ML-r2SCAN+U and HSE06 gives TmAl2VO8 (#143) an ion-clamped dielectric constant of 3.69.

ML-r2SCANh predicts that BaZrGe2O7 (#5) has an ion-clamped dielectric constant of 3.39.

ML-r2SCAN+U and HSE06 gives La2MnVO6 (P21/c) an ion-clamped dielectric constant of 5.43.

ML-HSE06, on the structure from r2SCAN+U predicts that SrNi(SO4)2 (#148) has an ion-clamped dielectric constant of 2.81.

ML-DFT-r2SCAN predicts that SrFe2As2O7 (#155) has an ion-clamped dielectric constant of 3.41.

ML-DFT-HSE06 gives Gd5Al3Mo9Ru2O30 (P1) an ion-clamped dielectric constant of 5.52.

ML-r2SCANh predicts that Rb6Cr3Re2GeMo6O36 (#19) has an ion-clamped dielectric constant of 3.14.

ML-HSE06, on the structure from optB86b-vdW predicts that AlSiS3 (#148) has a HSE06 electronic dielectric constant of 5.61.

ML-DFT-HSE06 predicts that La3BiS6 (R-3) has an ion-clamped dielectric constant of 6.02.

ML-DFT-HSE06 gives CaSnTe3 (#12) an ion-clamped dielectric constant of 8.4.

ML-DFT-HSE06 predicts that BaVF5 (#19) has an ion-clamped dielectric constant of 2.39.

ML-HSE06, on the structure from r2SCAN gives La2MgZrO6 (#11) an ion-clamped dielectric constant of 4.23.

ML-DFT-r2SCAN gives EuGd2Se4 (#122) a high-frequency dielectric constant ε∞ (r2SCAN) of 8.5.

ML-r2SCAN and HSE06 predicts that AgWF5 (P212121) has an ion-clamped dielectric constant of 2.57.

ML-DFT-HSE06 predicts that Ga2PdPtF14 (#8) has an ion-clamped dielectric constant of 2.81.

ML-DFT-r2SCAN gives NaCuAl2S4 (P1) a high-frequency dielectric constant ε∞ (r2SCAN) of 4.67.

ML-DFT-r2SCAN gives CaZr3O4F6 (#225) an ion-clamped dielectric constant of 3.52.

ML-DFT-HSE06 predicts that CsCuF3 (#221) has an ion-clamped dielectric constant of 2.70.

ML-DFT-r2SCAN predicts that LiSbWO6 (#146) has an ion-clamped dielectric constant of 4.73.

ML-DFT-r2SCAN gives YBiTe3 (#11) a high-frequency dielectric constant ε∞ (r2SCAN) of 10.8.

ML-DFT-r2SCAN predicts that Si39C41 (#1) has a high-frequency dielectric constant ε∞ (r2SCAN) of 6.74.

ML-HSE06, on the structure from r2SCAN gives Ba3Mo2O9 (R-3c) a HSE06 electronic dielectric constant of 3.88.

ML-DFT-HSE06 gives FeSb(PO4)2 (#194) an ion-clamped dielectric constant of 3.59.

ML-DFT-r2SCAN predicts that BaGeN2 (#122) has an ion-clamped dielectric constant of 5.74.

ML-r2SCAN+U and PBEsol+U predicts that Ag2FeBO4 (#164) has an ion-clamped dielectric constant of 7.38.

ML-DFT-r2SCAN predicts that NaSbO2 (#14) has a high-frequency dielectric constant ε∞ (r2SCAN) of 3.77.

ML-DFT-r2SCAN gives MgHg2CdTe4 (#121) a high-frequency dielectric constant ε∞ (r2SCAN) of 8.9.

ML-DFT-r2SCAN predicts that BaSrHg2O4 (#140) has a high-frequency dielectric constant ε∞ (r2SCAN) of 4.55.

ML-r2SCAN0 gives BAlO3 (Pnma) an ion-clamped dielectric constant of 2.85.

ML-DFT-HSE06 predicts that Ba6Mg7H26 (#71) has an ion-clamped dielectric constant of 3.98.

ML-DFT-HSE06 predicts that LiErP4O12 (#15) has an ion-clamped dielectric constant of 2.56.

ML-DFT-HSE06 gives La3PuO8 (#63) an ion-clamped dielectric constant of 4.58.